Q: What does ML-r2SCAN+rVV10 give for non-crystalline 77.4SiO2–19La2O3–3.6BaO (mol%) (remark: a learned potential made the glass)?
A: The mean coordination of the cations is 5.10.

Task: estimate the ML-r²SCAN result for Hf3ScCu9SbO19 (space group I-4m2).
Answer: elastic constant (C12) 116 GPa

Q: What does ML-r2SCAN+U+rVV10 give for CoPb2F6 (space group Fmmm)?
A: The elastic constant (C13) is 48 GPa.

Q: What does ML-r²SCAN give for ordered In0.5Al0.5F3 (space group R-3)?
A: The Debye temperature is 412 K.

Task: estimate the ML-r²SCAN result for CsPd4Si2 (space group Cmmm).
Answer: absorption of a small sphere in water (400 to 700 nm) 22.5 μm²/μm³

Task: estimate the ML-HSE06 result for ZnMn3Ho8O16 (space group P-4m2) (remark: 4f moments left out).
Answer: magnetisation 0.003 T

Q: What does ML-r2SCAN+rVV10 give for ordered In0.25Ga0.75P (space group I-42m)?
A: The magnetic moment is 0.000 μB/atom.

Task: estimate the ML-r2SCAN+U result for Mg6ZrV3O17 (space group P2/m).
Answer: zero point energy 72.1 meV/atom

Q: What does ML-r²SCAN give for Fe6PdAg5 (space group Immm)?
A: The states at Fermi level is 0.544 per eV per atom.

Q: What does ML-r²SCAN give for Ti4In3 (space group R-3m)?
A: The elastic constant (C44) is 53.0 GPa.

Task: estimate the ML-r²SCAN result for BaCu2PtS4 (space group P-1).
Answer: highest polar longitudinal frequency 381 cm-1

Task: estimate the ML-r²SCAN result for CaSb2O4 (space group P42/mbc).
Answer: elastic constant (C33) 126 GPa

Task: estimate the ML-r²SCAN result for Ho3AlO6 (space group Cmc21) (at T = 300 K).
Answer: frequency below which heat is carried (90%) 160 cm-1

Task: estimate the ML-r²SCAN result for Hf4Mo2SnC5 (space group P-62m).
Answer: states at Fermi level 0.288 per eV per atom

Q: What does ML-r²SCAN give for Sr3CuAu3 (space group C2/m)?
A: The volume is 27.0 Å³/atom.

Q: What does ML-r²SCAN give for NaBi3O4Cl2 (space group Amm2)?
A: The formation energy with spin-orbit coupling is -1.40 eV/atom.

Task: estimate the ML-r²SCAN result for DyTi8Co10GePt3 (space group P4/mmm).
Answer: Poisson ratio 0.301

Task: estimate the ML-r²SCAN result for Y2AgS (space group Cmcm).
Answer: universal anisotropy index 1.42

Q: What does ML-r²SCAN give for RhTi3S6 (space group R-3)?
A: The elastic constant (C11) is 168 GPa.

Q: What does ML-r2SCAN+SOC give for SrKYTeS2 (space group Cmcm)?
A: The conduction spin splitting is 0.0 meV.

Task: estimate the ML-r²SCAN result for HfNp2Ga6Ni2Ru (space group Pnnm).
Answer: colour CIELAB (L*) 77.0

Task: estimate the ML-r²SCAN result for CsYGeO4 (space group Pnma).
Answer: Debye temperature of the mean phonon frequency 612 K

Q: What does ML-HSE06 give for La7Sn2HgHS15 (space group P-1)?
A: The birefringence is 0.035.

Task: estimate the ML-GW (G0W0@r2SCAN) result for Sr2OIBr (space group C2/m).
Answer: estimated least direct gap with spin-orbit coupling 5.64 eV